Formula  Space group  Functional  Reflectance at a wavelength of 633 nm [%]
TiIn4Zn5  P4/mmm  ML-DFT (r2SCAN)  71.9
AlZn2Y2  P4/mbm, No. 127  ML-DFT (r2SCAN)  53.8
Pd2S  P6_3/mmc, No. 194  ML-DFT (r2SCAN)  53.0
BPPdPt  R-3m, No. 166  ML-DFT (r2SCAN)  52.5
Ga7Ni  Fm-3m, No. 225  ML-DFT (r2SCAN)  82.4
Ga2Au4BaCa  P4/mmm, No. 123  ML-DFT (r2SCAN)  69.7
GeSn4N5  I4/m, No. 87  ML-DFT (r2SCAN)  39.5
Ga3AlTi8As4  P-4m2, No. 115  ML-DFT (r2SCAN)  50.1
La3Pd2MoIn3  P-62m  ML-DFT (r2SCAN)  53.4
Pd5Se2  C2/c, No. 15  ML-DFT (r2SCAN)  53.9
MoGa2Sc4N  P-3m1, No. 164  ML-DFT (r2SCAN)  52.2
Er3O20P6  Fm-3m, No. 225  ML-DFT (r2SCAN)  6.3